Surrogate-model predictions

According to ML-r²SCAN+rVV10, P4/nmm HfSiS(001) on Fm-3m BaO(100) (remark: this method failed a lab check: work of separation) has an ideal work of separation (W_sep) of 0.44 J/m2.
According to ML-r²SCAN+rVV10, PrHg(100) (Pm-3m) on top of barium zirconate (100) (Pm-3m) (remark: this method failed a lab check: work of separation) has an ideal work of separation (W_sep) of 1.71 J/m2.